Machine-learning estimates, not calculations

1. 3C-SiC (F-43m), Cl on Si's site next to N on C's site: ML-estimated hybrid DFT (HSE06) Eb for Cl_Si• + N_C• → (Cl_Si–N_C)•• (energy released on pairing) 0.45 eV
2. cubic BAs (F-43m), Be on B's site next to Cu on B's site: ML-predicted hybrid DFT (HSE06) Eb for Be_B′ + Cu_B• + h⁺ → (Be_B–Cu_B)• (energy released on pairing) 0.51 eV
3. GaN, gallium-chlorine pair (Ga_i–Cl_i): ML-predicted hybrid DFT (HSE06) Eb for Cl_i× + Ga_i• → (Cl_i–Ga_i)• (energy released on pairing) 1.22 eV
4. monoclinic ZrO2 (#14), chromium-carbon pair (Cr_i–C_O): ML-hybrid DFT (HSE06) (remark: shallow levels aren't counted) (4+/2+) defect level above the top of the valence band 2.43 eV